strontium nickel oxide Sr3NiO4 (space group R-3c) by ML-r2SCAN+U -> distance to the next valence band of its spin 0.00 eV
Be3Mn4Ge3O12Se (space group P-43n) by ML-r2SCAN+U -> distance to the next valence band of its spin 0.00 eV
Li6Ca3Fe3SnRh2O15 (space group P-1) by ML-r2SCAN+U -> distance to the next valence band of its spin 0.07 eV
Na2VO(P2O7) (space group P21/c) by ML-r2SCAN+U -> distance to the next valence band of its spin 0.00 eV
copper iron aluminum oxide Cu2FeAlO4 (space group P2/c) by ML-r2SCAN+U -> distance to the next valence band of its spin 0.00 eV
radium iron fluoride RaFeF5 (space group C2/c) by ML-r2SCAN meta-GGA -> distance to the next valence band of its spin 0.03 eV
Sc2CrAgB2O10 (space group Pnma) by ML-r2SCAN+U -> distance to the next valence band of its spin 0.00 eV
intermetallic Rb2CrMg7 (space group C2/c) by ML-r2SCAN+U -> distance to the next valence band of its spin 0.03 eV